Approximate values from a learned model for real and hypothetical materials (not first-principles results):

With an ML model of a dielectric-dependent hybrid+SOC, we obtain for PbSn0.25Ti0.75O3/LaAlO3 on Sr0.5Pb0.5TiO3(001) (remark: this method failed a lab check) a band offset VBM(PbSn0.25Ti0.75O3) − VBM(LaAlO3) of 0.95 eV.
Calculations on AlSi3N5 (Cmc21) (temp. 300 K) with ML-DFT-r2SCAN yield a monoisotopic lattice thermal conductivity of 84 W/mK.
With ML-r2SCAN+rVV10, we obtain for non-crystalline silicon magnesium yttrium oxynitride (Si0.78Mg0.19Y0.03O0.667N0.752) (remark: a learned potential made the glass) a ΔE_form of -1.94 eV per atom.
Calculations on ZnAu2Ca5 (I4/mcm) with ML-DFT-r2SCAN yield a rigidity modulus of 14.5 GPa.
With ML-r2SCAN+rVV10, we obtain for C7H19CoN12 (P-1) an E_form of -0.04 eV per atom.
Calculations on Ba0.5Pb0.5TiO3/KTaO3 on BaTiO3(001) with an ML model of a dielectric-dependent hybrid+SOC (remark: this method failed a lab check) yield a band offset CBM(KTaO3) − CBM(Ba0.5Pb0.5TiO3) of 0.23 eV.
With ML-DFT-HSE06, we obtain for amorphous Si81Ta14Al5 oxynitride with 34% N (remark: a learned potential made the glass) an estimated E_g including tail states of 3.45 eV.
With ML-DD-RSH-CAM, we obtain for C vacancy in Si3C4 (Pna21) (remark: further charges may be stable) a trap level E_t − E_v (+/0) of 0.94 eV.